- Mg0.1875Zn0.8125O/In0.1875Al0.8125N heterojunction, (0001) orientation, at the in-plane lattice constant of AlN: ML-HSE06 with spin–orbit coupling (remark: this method failed a lab check) hole barrier from Mg0.1875Zn0.8125O into In0.1875Al0.8125N 0.26 eV
- InAs0.375P0.625/Zn0.125Mg0.875S0.625Te0.375 on InP(001): ML-HSE06 with spin–orbit coupling (remark: this method failed a lab check) hole barrier from InAs0.375P0.625 into Zn0.125Mg0.875S0.625Te0.375 0.63 eV
- In0.3125Ga0.6875As/Si0.125Ge0.875 on GaAs(001): ML-HSE06 with spin–orbit coupling (remark: this method failed a lab check) hole barrier from In0.3125Ga0.6875As into Si0.125Ge0.875 -0.32 eV
- Al0.25Ga0.75As0.625P0.375/GaP heterojunction, (001) orientation, at the in-plane lattice constant of GaAs: ML-HSE06 with spin–orbit coupling (remark: this method failed a lab check) hole barrier from Al0.25Ga0.75As0.625P0.375 into GaP 0.02 eV
- In0.5625Ga0.4375As/In0.375Ga0.625As0.9375P0.0625 heterojunction, (001) orientation, at the in-plane lattice constant of GaSb: ML-HSE06 with spin–orbit coupling (remark: this method failed a lab check) hole barrier from In0.5625Ga0.4375As into In0.375Ga0.625As0.9375P0.0625 -0.07 eV
- In0.8125Ga0.1875As/In0.25Ga0.75As heterojunction, (001) orientation, at the in-plane lattice constant of In0.5625Al0.4375As: ML-HSE06 with spin–orbit coupling (remark: this method failed a lab check) hole barrier from In0.8125Ga0.1875As into In0.25Ga0.75As -0.03 eV
- In0.3125Ga0.6875As0.75Sb0.25/InAs0.125P0.875 on InP(001): ML-HSE06 with spin–orbit coupling (remark: this method failed a lab check) hole barrier from In0.3125Ga0.6875As0.75Sb0.25 into InAs0.125P0.875 0.63 eV
- In0.9375Al0.0625As0.9375Sb0.0625/Cd0.1875Mg0.8125Se0.75Te0.25 heterojunction, (110) orientation, at the in-plane lattice constant of GaSb: ML-HSE06 with spin–orbit coupling (remark: this method failed a lab check) hole barrier from In0.9375Al0.0625As0.9375Sb0.0625 into Cd0.1875Mg0.8125Se0.75Te0.25 1.19 eV
- AlAs0.625Sb0.375/In0.25Al0.3125Ga0.4375Sb on AlSb(001): ML-HSE06 with spin–orbit coupling (remark: this method failed a lab check) hole barrier from AlAs0.625Sb0.375 into In0.25Al0.3125Ga0.4375Sb -0.46 eV
- Hg0.5Cd0.5S/In0.5Al0.25Ga0.25As0.875Sb0.125 heterojunction, (001) orientation, at the in-plane lattice constant of InP: ML-HSE06 with spin–orbit coupling (remark: this method failed a lab check) hole barrier from Hg0.5Cd0.5S into In0.5Al0.25Ga0.25As0.875Sb0.125 -0.95 eV
- GaAs0.0625Sb0.9375/In0.9375Ga0.0625As heterojunction, (001) orientation, at the in-plane lattice constant of In0.75Al0.25As: ML-HSE06 with spin–orbit coupling (remark: this method failed a lab check) hole barrier from GaAs0.0625Sb0.9375 into In0.9375Ga0.0625As 0.61 eV
- GaAs0.9375P0.0625/AlAs0.0625P0.9375 heterojunction, (001) orientation, at the in-plane lattice constant of Al0.625Ga0.375P: ML-HSE06 with spin–orbit coupling (remark: this method failed a lab check) hole barrier from GaAs0.9375P0.0625 into AlAs0.0625P0.9375 1.23 eV